Learned estimates of DFT results for possibly hypothetical materials (not simulated directly)

Formula	Space group	Theory	Result
Cs2ZnNb2O6Br2	C2	ML-r2SCAN meta-GGA	effective g33 along the optimum direction 211 mV m/N
Nb2InSi2Sb3Rh5	P4/mbm	ML-r2SCAN meta-GGA	width of the energy range where the principal components of Re ε differ in sign 0.00 eV